Rough figures, taken from calculations and perturbed at random.

Q: What is the approximate hybrid DFT (HSE06) transition level above valence band (-1/-3) for a tantalum-on-hafnium substitution in ordered Hf<sub>0.5</sub>Zr<sub>0.5</sub>O<sub>2</sub> (Pc, ordered alloy) (remark: some electrons of Ta_Hf(-3) may be the host's own)? A: 5.09 eV.
For interstitial gallium (Ga<sub>i</sub>) diffusion in rhombohedral lanthanum aluminate (3+ charge state), we find the approximate hybrid DFT (HSE06) migration barrier (along [1 2 -1]) to be 0.28 eV.
Based on approximate DFT (r2SCAN), the segregation energy at the deepest site for Ni with Ag in solid solution (700 K) is estimated at about -0.93 eV.
The predicted transition level above valence band (+2/+1) for a magnesium–titanium defect pair (Mg<sub>In</sub>–Ti<sub>In</sub>) in bixbyite indium oxide (remark: the host may rearrange around Mg_In–Ti_In(+2)), using approximate hybrid DFT (HSE06), is 0.34 eV.
Within approximate DFT (r2SCAN), the top of the highest hop in which the guest moves for the manganese–vacancy pair moving on the titanium sublattice in hcp titanium comes to 1.46 eV.
Going by approximate DFT (r2SCAN), the partition energy (inside In0.25Ga0.75As less inside GaAs) for Cd_Ga or Cd_In at the In<sub>0.25</sub>Ga<sub>0.75</sub>As/GaAs(001) interface (impurity sheet density 1.56×10¹⁴ cm⁻²) should be about -0.3 eV.
